Machine-learning estimates for materials that may not exist

ML-r2SCAN meta-GGA run on Ca2TiGeO6 (P-1) finished: mean electron mass = 1.65 m_e
ML-HSE06 hybrid DFT run on Ca4ZrTi2SnO12 (R-3m) finished: predicted band gap = 4.39 eV
ML-r²SCAN+rVV10 with HSE06 band edges run on monolayer α-In2Se3 (tetrahedral In down) in contact with Cu(100) (remark: this method failed a lab check) finished: electron barrier = 0.21 eV
ML-r²SCAN+rVV10 run on LiHfOAs (P4/mmm) finished: bulk modulus = 124 GPa
ML-r2SCAN meta-GGA run on CrWO6 (I2_12_12_1), point defect V_{Cr}⁰, Cr-rich finished: defect formation energy = 9.91 eV
ML-r²SCAN+rVV10 with HSE06 band edges run on NdSb(100)/KBiS2(10-14) interface (remark: this method failed a lab check; 4f levels left out) finished: electron barrier = -0.04 eV
ML-HSE06 hybrid DFT run on MgGe2O5 (P-1), point defect V_{O} (remark: further charges may be stable) finished: transition level above valence band (0/-1) = 4.67 eV
ML-r2SCAN meta-GGA run on Ra6Mg7F26 (Pc) finished: mean electron mass = 0.49 m_e
ML-r2SCAN meta-GGA run on LaZn5 (Cmcm) finished: phonon-limited resistivity at 300 K = 33.5 μΩ cm
an ML model of a learned potential run on GaLaAlOx glass (Ga:La:Al = 51:34:15) finished: density = 4.87 g/cm³
ML-r2SCAN meta-GGA run on Rb2Ba3Pa2SiO11 (P-1) finished: energy of formation = -3.25 eV/atom
ML-r²SCAN+rVV10 run on film of SrTiO3(110) on NiF2(100) (remark: this method failed a lab check) finished: work of separation = 1.64 J/m²
ML-r²SCAN+rVV10 run on film of Au(111) on Ga2AsP(100) [zincblende (110)] (remark: this method failed a lab check) finished: work of separation = 1.37 J/m²
ML-r2SCAN meta-GGA run on CdSmAlO4 (I4mm) finished: bulk modulus = 185 GPa
ML-HSE06 on a learned potential's paths run on Na6VBr8 (Fm-3m), V migration by the vacancy mechanism, charge: 2, path: the easiest finished: migration barrier = 1.62 eV
ML-r²SCAN with HSE06 band edges run on InGaAs2(001) contacted by TiAl2 (remark: this method failed a lab check) finished: electron barrier = -0.18 eV
ML-r²SCAN+rVV10 run on GaAlGe2TeSe (R3m) finished: bulk modulus = 35.3 GPa
ML-r²SCAN+rVV10 run on NdGd4CdBi5(1 1 1) (P4/nmm) finished: work function = 3.80 eV
ML-r²SCAN+rVV10 with HSE06 band edges run on Pm-3m YPt3(110) on F-43m BAs(110), fit 3 (remark: this method failed a lab check) finished: electron barrier = 1.40 eV
ML-r2SCAN meta-GGA run on Al(Na) alloy at 800 K finished: free energy of segregation to grain boundaries = -0.76 eV
ML-r²SCAN+rVV10 run on Ti(0001)/polar orthorhombic hafnia-structured ZrO2(110) stack (remark: this method failed a lab check) finished: work of separation = 2.79 J/m²
ML-HSE06 + spin-orbit coupling run on Si0.375Ge0.5Sn0.125–SiGe (96.875% Ge) heterointerface, (001) orientation, at the in-plane lattice constant of Si0.75Ge0.25 (remark: this method failed a lab check) finished: electron barrier from the first layer into the second = 0.21 eV
ML-r²SCAN+rVV10 run on amorphous Ge82Zr18 oxide (remark: a learned potential made the glass) finished: density = 3.98 g/cm³
ML-r2SCAN meta-GGA run on Ca2SiO4 (C2S) (P2_1/c) finished: static permittivity = 11.8